Estimates, from a fitted model

Columns: ML-estimated highest phonon frequency [cm⁻¹]; ML-estimated enthalpy of formation [eV per atom]
Ni0.8Pt0.2, 270 -0.08
C2 Li1 Pd1, 2000 0.09
Al2 Ba2 Cl1 Er1 O6, 880 -3.4
Ca2 Ni1 O8 Ti3, 770 -3.1
Pt1 S6 Sr4, 340 -1.8
Au1 Ge1, 200 -0.01
Ba3 Se9 Ta2 Zn1, 270 -1.5
Na0.18K2.82BAs2 (#15), 1000 -0.45